# Neural-network predictions for possibly hypothetical materials

calcium aluminum platinum arsenide Ca₂AlPt₇As₃ in I-4m2, No. 119 / ML-r2SCAN / ε_2 at 5 eV excluding the intraband (Drude) term 6.98
Bi₂CSe in R3m, No. 160 / ML-r2SCAN / ε_2 at 5 eV excluding the intraband (Drude) term 8.33
intermetallic VCr in Pm-3m, No. 221 / ML-r2SCAN / ε_2 at 5 eV excluding the intraband (Drude) term 9.4
YPdSi in P21/c / ML-r2SCAN / ε_2 at 5 eV excluding the intraband (Drude) term 8.10